Estimates, from a fitted model

Columns: ML-estimated fundamental gap [eV]; ML-estimated modulus of compression [GPa]; ML-estimated θ_D [K]; ML-estimated thermal conductivity k [W/mK]
Ba0.8Ca0.2O, 4.2, 80, 312, 1.45
Ga0.43In1.57Se3, 2.0, 35.0, 193, 0.91
Na0.3Li0.7NbN2, 1.8, 141, 536, 5.9
Cs2AgBi0.56Sb0.44Br6, 2.1, 23.1, 138, 0.332
AgSe3SrTb, 2.1, 51, 219, 1.03
CuTaS0.95Mo0.05O, 0.9, 154, 288, 3.30
Ag2CuO2, 1.0, 95, 196, 2.20
Rb0.01K1.99AgI3, 3.8, 14.6, 123, 0.433
Gd2Zr2S2O5 (I4/mmm, No. 139), 3.2, 128, 408, 2.77
LaYC3N6, 4.0, 93, 409, 3.81
CuGaSiSe4, 2.4, 50, 261, 1.98
Cr1.22Ga0.78HgO4, 2.2, 164, 354, 2.48
K2Tb2Al2S3Cl8, 4.3, 20.2, 205, 0.85
Ag0.65Bi0.4275In0.0225I2 (R-3m, No. 166), 1.7, 15.5, 106, 0.279
TlAgS2, 1.3, 45.5, 169, 1.06
Si2.85Ge0.15N4, 5.2, 243, 947, 36.4